Compound & Symmetry & System & Method & Scalar surface stress ½ Tr f (positive if tensile) [N/m] \\
\hline
TeS2 & Fd-3m & (100) surface & ML-DFT-r2SCAN & 0.1 \\
orthorhombic bismuth oxide fluoride & #62 & (101) facet & ML-r2SCAN+rVV10 & 0.3 \\
tetragonal Y$_{3}$BaPd$_{2}$ & #123 & (101) facet & ML-DFT-r2SCAN & 0.7 \\
tetragonal thallium metaphosphate & #114 & (110) facet & ML-DFT-r2SCAN & 0.2 \\
ZnNbO3F & P-1 & (001) surface & ML-DFT-r2SCAN & 2.1 \\
monoclinic CdTe$_{2}$F$_{10}$ & #15 & (100) facet & ML-r2SCAN+rVV10 & 0.1 \\
tetragonal Cr$_{4}$Ru$_{5}$ & #139 & (100) facet & ML-DFT-r2SCAN & 1.5 \\
monoclinic SbTi$_{4}$S$_{8}$ & #12 & (20$\bar{1}$) facet & ML-DFT-r2SCAN & 0.1 \\